Machine-learning estimates, not calculations

We ran surrogate r2SCAN+rVV10 on cubic YP(100) grown on rhombohedral KSmS$_2$(10$\bar{1}$4) (remark: this method failed a lab check: work of separation) and found that its work of separation is 0.5 J/m².

When a film of cubic Cs₂PtCl₆(110) on orthorhombic Sc₂Te₃(001) is calculated with surrogate r2SCAN+rVV10, the work of separation is 0.3 J/m².

When orthorhombic SrSi$_6$N$_8$(010) grown on 4H SiC(10$\bar{1}$0) is calculated with surrogate r2SCAN+rVV10, the work of separation is 2.6 J/m².

When a CuZn(110)/rutile-type SnO$_2$(110) stack is calculated with surrogate r2SCAN+rVV10 (remark: this method failed a lab check: a work of adhesion's change between two substrates), the work of separation is 1.6 J/m².